Estimates, from a fitted model

ML-estimated forbidden gap [eV]
LiCu$_{2}$Se$_{1.9}$W$_{0.1}$, 1.55
Tl$_{1.85}$Rb$_{0.15}$GePbS$_{4}$, 2.05
Na$_{0.56}$Tl$_{0.44}$BiSeS, 0.71
Ba2Mg0.08Si3Ag0.92, 0.29
AgFe$_{0.95}$Cr$_{0.05}$O$_{2}$, 1.85
Ge$_{0.99}$Si$_{0.01}$O$_{2}$, 4.81
Cs5Sc4Sn3O14, 4.27
Fe1 Nb1 O7 Sr3, 2.22
Ca1 Fe1 O6 Sc1 Ti1, 1.98
Ag1 Ga4 In1 S8, 2.73
Au1 Br4 Ga1, 3.19
Li1 O6 Pb1 Sb3, 2.83
Gd$_{0.6664}$Ho$_{0.0136}$Yb$_{0.1}$Er$_{0.02}$Sc$_{0.2}$VO$_{4}$, 3.55
Sr$_{0.05}$Ba$_{0.95}$NaB$_{5}$O$_{9}$, 4.46
La$_{0.18}$Sm$_{0.82}$BiS$_{3}$, 1.03
Zn0.02Mg0.98S, 5.37
CuFe0.9Mn0.1O2, 1.27
ZnI3 [R-3], 3.43
La$_{2}$Mo$_{0.94}$W$_{0.06}$O$_{6}$, 3.58
Co5AgP4O16, 2.92
Cs1 Pt1 S4 Sn1, 1.85
Br2 Cd1 I2 Pb1, 2.96
Tm$_{0.69}$Lu$_{0.31}$VO$_{4}$, 3.64
Ag$_{0.3}$Na$_{1.7}$S$_{4}$SnZn [I$\bar{4}$], 2.52
Cl1 I1 Mg1, 5.75
AlSb$_{0.53}$As$_{0.47}$, 1.68
Rb2Ag2Ge0.99Sn0.01S4, 2.83
LaBi$_{0.99}$Gd$_{0.01}$Fe$_{2}$O$_{6}$, 2.06
Ge1 Nd2 Se6 Sr1 [R3], 1.71
Cu1.9Ni0.1O, 2.39
Pb$_{1.1}$Sn$_{0.001}$Te$_{0.899}$, 0.19
Sr2SN2, 1.56